Task: estimate the ML-HSE06 result for BiCu8In7O16 in Cmcm.
Answer: formation energy per atom -1.13 eV/atom